Within ML-r2SCAN meta-GGA, the (001) monoclinic Gd2Ge4O11 surface in C2/c (from the bulk band edges) is found to have an ionization potential (IP) of 7.11 eV.
non-crystalline silicon magnesium yttrium oxynitride (Mg/(Si+Mg+Y) = 0.32, Y/(Si+Mg+Y) = 0.09, N/(N+O) = 0.2) was studied in ML-r2SCAN meta-GGA (remark: a learned potential made the glass), where its energy of formation (E_form) equals -2.60 eV/atom.
Within ML-r2SCAN meta-GGA, monoclinic FeNiSi2 in P21 is found to have a plasma frequency ωp of 1.18 eV.
Within ML-r2SCAN+rVV10, non-crystalline Ti0.77Hf0.12Zr0.09Si0.02O2 (remark: a learned potential made the glass) is found to have a formation energy relative to the pure elements of -3.39 eV/atom.
O-site F in monoclinic SrCuSbOSe2 in P21/m was studied in ML-r2SCAN with HSE06 band edges (remark: further charges may be stable), where its (0/1−) CTL above the VBM equals 1.37 eV.
Within ML-r2SCAN+U, orthorhombic TiV2O4 in Cmmm is found to have a predicted E_gap of 0.92 eV.
Within ML-r2SCAN meta-GGA, the (10-11) rhombohedral Mo2GaC surface in R-3m is found to have a work function Φ of 4.27 eV.
the (11-23) rhombohedral ZnRa(CO3)2 surface in R-3 was studied in ML-r2SCAN meta-GGA, where its surface energy σ equals 0.43 J/m2.